Surrogate-model predictions

crystal & method & work per unit area to separate the interface into two free surfaces [J m⁻²] \\
\hline
film of Pnma Cs$_2$S(001) on Pm-3m ScF$_3$(100) & ML-estimated r2SCAN+rVV10 & 0.36 \\